# Neural-network predictions (not first-principles results)

Within ML-r2SCAN+rVV10, Cd(0001)/ZrSiO<sub>4</sub>(100) (zircon type) is found to have an interface spacing of 2.43 Å.